Surrogate-model predictions

| formula | theory | remark | work of separation [J/m²] |
|---|---|---|---|
| Hf5Al3N (0001) [P63/mcm]/CoGa (111) [Pm-3m] interface | estimated r²SCAN+rVV10 | - | 4.51 |
| K2SO4 (001) [Pnma]/Zn2V2O7 (111) [C2/m] interface | estimated r²SCAN+rVV10 | - | 0.42 |
| Fe (110) on Si-terminated RuSi (111) | estimated r²SCAN+rVV10 | this method has passed no lab check, and failed one on pairs that react | 3.92 |
| C (0001) [P63/mmc]/TaB2 (10-12) [P6/mmm] interface | estimated r²SCAN+rVV10 | - | 1.02 |
| Ir3Ge7 (100) [Im-3m]/ThRh3 (100) [Pm-3m] interface | estimated r²SCAN+rVV10 | - | 4.55 |
| RuSi (110) [P213]/LaCuOS (102) [P4/nmm] interface | estimated r²SCAN+rVV10 | - | 1.41 |
| Pd2Ge (10-10) [P-62m]/NaRhO2 (10-14) [R-3m] interface | estimated r²SCAN+rVV10 | this method failed a lab check: work of separation | 1.62 |
| Cs2PbCl6 (110) [Fm-3m]/RbI (110) [Fm-3m] interface | estimated r²SCAN+rVV10 | - | 0.28 |
| R-3m KErTe2(10-11) on Pnma BaI2(101) | estimated r²SCAN+rVV10 | - | 0.48 |
| CuS2 (110) [Pa-3]/NbC (100) [Fm-3m] interface | estimated r²SCAN+rVV10 | - | 1.14 |
| Pm-3m VRh3(110) on Fddd BaAu2P4(001) | estimated r²SCAN+rVV10 | this method failed a lab check: work of separation | 3.55 |
| RuAl (100) [Pm-3m]/V2B3 (111) [Cmcm] interface | estimated r²SCAN+rVV10 | - | 5.42 |
| Mo3B2 (201) [P4/mbm]/WN (10-10) [P-6m2] interface | estimated r²SCAN+rVV10 | - | 2.57 |
| V8N (100) [P42/mnm]/Nd2O2Se (0001) [P-3m1] interface | estimated r²SCAN+rVV10 | this method failed a lab check: work of separation | 2.2 |
| NbSi2 (10-11) [P6222]/NiAl (110) [Pm-3m] interface | estimated r²SCAN+rVV10 | - | 3.17 |
| HoHg (100) [Pm-3m]/Zr3AlN (010) [Cmcm] interface | estimated r²SCAN+rVV10 | - | 3.19 |
| Ti (0001) [P63/mmc]/Mg2GeO4 (111) [Fd-3m] interface | estimated r²SCAN+rVV10 | this method failed a lab check: work of separation | 4.76 |
| Ir3Si4 (100) [Pnma]/Mo2B (101) [I4/mcm] interface | estimated r²SCAN+rVV10 | - | 4.84 |
| Sr3SiO (100) [Pnma]/CuI (110) [F-43m] interface | estimated r²SCAN+rVV10 | - | 0.57 |
| Pm-3m VIr3(100) on Fd-3m LuRh2(100) | estimated r²SCAN+rVV10 | - | 5.28 |
| P4/mmm FePd(001) on Fd-3m LaMg2(111) | estimated r²SCAN+rVV10 | - | 3.18 |
| ZrS (001) [P4/nmm]/ScNbO4 (110) [P2/c] interface | estimated r²SCAN+rVV10 | this method failed a lab check: work of separation | 0.66 |
| Fm-3m Co(111) on P-3m1 Ti2O(0001) | estimated r²SCAN+rVV10 | - | 5.47 |
| TaSi2 (10-10) [P6422]/Y4C5 (010) [Pbam] interface | estimated r²SCAN+rVV10 | - | 3.65 |